Machine-learning estimates, not calculations

At the surrogate r2SCAN+rVV10 level, the tetragonal FePt(001)/orthorhombic NiGe(001) interface shows an interface separation energy of 3.28 J m⁻². At the surrogate r2SCAN+rVV10 level, the A15 Cr3Si(110)/orthorhombic LaGaO3(100) interface (remark: this method failed a lab check: work of separation) shows an interface separation energy of 2.61 J m⁻². At the surrogate r2SCAN+rVV10 level, the tetragonal ZrH2(101)/cubic ScAl3(100) interface shows an interface separation energy of 2.35 J m⁻². At the surrogate r2SCAN+rVV10 level, the tetragonal BaCu2O2(100)/hexagonal MoSe2(0001) interface shows an interface separation energy of 0.59 J m⁻². According to surrogate r2SCAN+rVV10, Fm-3m Cs2PbCl6(111) on Fm-3m Rb2PbCl6(111) has an interface separation energy of 0.28 J m⁻². According to surrogate r2SCAN+rVV10, I4/mmm WSi2(001) on I4/mcm CuAl2(101) has an interface separation energy of 2.57 J m⁻². At the surrogate r2SCAN+rVV10 level, P4/mbm V3B2(110) on P-6m2 TaN(10-11) shows an interface separation energy of 5.75 J m⁻². According to surrogate r2SCAN+rVV10, the tetragonal CuAu(001)/cubic TiW(100) [bcc (100)] interface has an interface separation energy of 4.18 J m⁻². At the surrogate r2SCAN+rVV10 level, the α2-Ti3Al(10-10)/rhombohedral Sb(0001) interface shows an interface separation energy of 2.43 J m⁻². According to surrogate r2SCAN+rVV10, the cubic ThN(110)/orthorhombic V3B4(001) interface has an interface separation energy of 2.93 J m⁻². At the surrogate r2SCAN+rVV10 level, the hexagonal Hf5Ge3(10-10)/orthorhombic Bi2SiO5(110) interface (remark: this method failed a lab check: work of separation) shows an interface separation energy of 3.36 J m⁻². At the surrogate r2SCAN+rVV10 level, the orthorhombic Rb2Se3(010)/tetragonal SnF4(001) interface shows an interface separation energy of 0.44 J m⁻². At the surrogate r2SCAN+rVV10 level, the cubic Sc3InN(100)/orthorhombic SrRuO3(010) interface shows an interface separation energy of 4.47 J m⁻². At the surrogate r2SCAN+rVV10 level, the rhombohedral Sb2Te3(0001)/cubic SrF2(111) interface shows an interface separation energy of 0.28 J m⁻². According to surrogate r2SCAN+rVV10, the triclinic HfZrO4(001) [baddeleyite (001)]/orthorhombic ZnSiN2(010) interface has an interface separation energy of 3.21 J m⁻². According to surrogate r2SCAN+rVV10, Fd-3m LaMg2(111) on P63/mmc ZrNi3(10-11) has an interface separation energy of 3.61 J m⁻².